# Learned estimates of DFT results for real and hypothetical materials (not first-principles results)

Calculations on amorphous SiO2/HfO2 with a mixed-oxide dipole layer (50% Tb, 50% Ti) with ML-r²SCAN (remark: a learned potential made the glass; this method failed a lab check; the HfO2 is largely crystalline) yield a threshold shift of -0.205 V.
With ML-r²SCAN with HSE06 band edges, we obtain for an O_F center in BaCd(CO3)F2 (P6_3/m) (remark: further charges may be stable) a transition level above valence band (0/-1) of 2.61 eV.
With ML-r²SCAN+rVV10, we obtain for In at infinite dilution in C (carbon) (P6_3/mmc) a heat of solution from its element of 7.61 eV.
With ML-r²SCAN+rVV10, we obtain for Ca8P5Se (I4/m) a formation energy of -1.46 eV per atom.
With ML-r²SCAN+rVV10, we obtain for the (10-1) surface of SbTeSe3 (P21/m) a surface energy of 0.18 J/m².
Calculations on Cr(110) on CaF2(110) (fluorite structure) with ML-r²SCAN+rVV10 with HSE06 band edges yield an electron barrier of 3.27 eV.
With ML-RPBE, we obtain for a (11-1) slab of La2Mo2N3 (C2/m) an adsorption energy of N by RPBE of -1.15 eV.
Calculations on an Ir(111)/corundum-type In2O3(0001) stack with ML-r²SCAN+rVV10 with HSE06 band edges yield an electron barrier of 0.42 eV.
With ML-r²SCAN with HSE06 band edges, we obtain for a Sn_i center in BaCaSn (Pnma) (remark: further charges may be stable) a transition level above valence band (+1/0) of 0.35 eV.
Calculations on Th2SO2 (Imm2) with ML-r²SCAN yield a plasma frequency of 2.24 eV.
With ML-r²SCAN+U+rVV10, we obtain for PbMnGeSe4 (Pnma) a shear modulus of 17.6 GPa.
Calculations on LaRhO3(100) (Pnma) on SiC(110) (F-43m) with ML-r²SCAN+rVV10 with HSE06 band edges yield a valence offset (film less substrate) of -0.31 eV.
Calculations on K5TlBi4Se2O8 (R-3m) with ML-r²SCAN+rVV10 yield an estimated band gap of 1.32 eV.
With ML-r²SCAN, quasi-harmonic to first order, we obtain for CsPbGaTe3 (Cmcm) a mean linear thermal expansion at 300 K by r2SCAN of 24.4 10⁻⁶/K.
With ML-r²SCAN+rVV10 with HSE06 band edges, we obtain for AgMg(110) on LiYF4(112) (scheelite structure) an electron barrier of 3.00 eV.
With ML-r²SCAN+rVV10 with HSE06 band edges, we obtain for 1L-GaSe on a PtTe electrode (remark: this method failed a lab check) an electron barrier of 1.36 eV.
Calculations on a Nb_Ti center in BaSr3Ti4O12 (I4mm) with an ML model of the study of a defect (r²SCAN, against HSE06's band edges, with one trapped carrier's self-interaction removed) (remark: further charges may be stable) yield a defect's formation energy in mid-gap, under the growth that favours it of -0.82 eV.
With ML-r²SCAN, we obtain for NdRu4Sb12 (Im-3) a plasma frequency of 1.75 eV.
Calculations on Ga4N3As (P-43m) with ML-HSE06 with spin-orbit coupling yield an estimated band gap of 1.09 eV.
With ML-r²SCAN with HSE06 band edges, we obtain for NbNi3/F-terminated diamond(110) (remark: this method failed a lab check) an electron barrier of 0.93 eV.
Calculations on a (20-21) slab of NbMoC (P3m1) with ML-r²SCAN yield a surface energy of 2.70 J/m².
With ML-r²SCAN+rVV10, we obtain for BaLa2Te4 (Pnma) an electron effective mass of 0.51 electron masses.
With ML-r²SCAN+rVV10 with HSE06 band edges, we obtain for a Li_Zn center in MgCd2ZnTe4 (I-4) (remark: further charges may be stable) a transition level above valence band (0/-1) of 0.10 eV.
With ML-r²SCAN with HSE06's shift, we obtain for a-Si–La–Ti–O (20.1 at.% Si, 11.3 at.% La, 3.9 at.% Ti and 64.8 at.% O) (remark: a learned potential made the glass; this method failed a lab check) an estimated Tauc gap of 4.71 eV.